Machine-learning estimates, not calculations

At the surrogate r2SCAN+rVV10 level, Ca(111) on top of TiSi2(010) (C49 structure) (remark: this method has passed no lab check, and failed one on pairs that react) shows a W_sep of 2.02 J/m2.
According to surrogate r2SCAN+rVV10, CaO2(001) grown on TlBr(110) has a W_sep of 0.43 J/m2.
According to surrogate r2SCAN+rVV10, WC(10-10) grown on CoGa3(100) has a W_sep of 3 J/m2.
At the surrogate r2SCAN+rVV10 level, P4/mmm TiAl(001) on I4/mmm Pa(101) shows a W_sep of 3.56 J/m2.
According to surrogate r2SCAN+rVV10, Pd2B(101) grown on Ti2N(110) has a W_sep of 4.41 J/m2.
At the surrogate r2SCAN+rVV10 level, Cu6Sn5(001) grown on HoTl(110) shows a W_sep of 2.25 J/m2.
According to surrogate r2SCAN+rVV10, Fddd RuAl2(001) on Fm-3m Mg2Sn(111) has a W_sep of 1.67 J/m2.
According to surrogate r2SCAN+rVV10, PdGa(100) grown on cubic La(110) has a W_sep of 2.63 J/m2.
At the surrogate r2SCAN+rVV10 level, I4/mmm MoSi2(110) on R-3m KNdTe2(0001) (remark: this method failed a lab check: work of separation) shows a W_sep of 0.37 J/m2.
At the surrogate r2SCAN+rVV10 level, P42/mnm IrO2(101) on R-3m CsICl2(01-12) (remark: this method failed a lab check: work of separation) shows a W_sep of 0.73 J/m2.
According to surrogate r2SCAN+rVV10, Cmcm SrSn(010) on R-3m ScAlCO(10-11) (remark: this method failed a lab check: work of separation) has a W_sep of 1.21 J/m2.
According to surrogate r2SCAN+rVV10, Imm2 Cu2GeTe3(010) on Fm-3m Pt(110) has a W_sep of 2.51 J/m2.
At the surrogate r2SCAN+rVV10 level, Ti(10-10) grown on RbTmO2(10-14) (remark: this method failed a lab check: work of separation) shows a W_sep of 1.75 J/m2.
According to surrogate r2SCAN+rVV10, FeNi3(111) grown on MnBi(10-10) has a W_sep of 2.31 J/m2.
According to surrogate r2SCAN+rVV10, Ba(110) on top of ReB2(11−20) (rhenium diboride type) (remark: this method has passed no lab check, and failed one on pairs that react) has a W_sep of 2.4 J/m2.
According to surrogate r2SCAN+rVV10, TiTc(100) grown on Mo5Ge3(100) has a W_sep of 3.99 J/m2.
According to surrogate r2SCAN+rVV10, CoPt(001) grown on RuO2(100) has a W_sep of 3.11 J/m2.
According to surrogate r2SCAN+rVV10, NdCd(100) grown on VN(100) has a W_sep of 2.2 J/m2.
According to surrogate r2SCAN+rVV10, PdCu3(100) grown on Pd7Se4(100) has a W_sep of 2.82 J/m2.
According to surrogate r2SCAN+rVV10, Nb(110) grown on PtGe2(101) has a W_sep of 3.58 J/m2.
At the surrogate r2SCAN+rVV10 level, Y(0001) on YTaO4(010) (M′-fergusonite structure) (remark: this method failed a lab check: a work of adhesion's change between two substrates) shows a W_sep of 1.55 J/m2.
According to surrogate r2SCAN+rVV10, P6/mmm MgB2(10-10) on Im-3m Na(110) has a W_sep of 1.47 J/m2.
According to surrogate r2SCAN+rVV10, Pm-3n Nb3Sn(100) on R-3m NaN3(01-12) (remark: this method failed a lab check: work of separation) has a W_sep of 1.19 J/m2.
According to surrogate r2SCAN+rVV10, I4/mmm Ba2ZrO4(110) on Fm-3m PbSe(110) has a W_sep of 0.76 J/m2.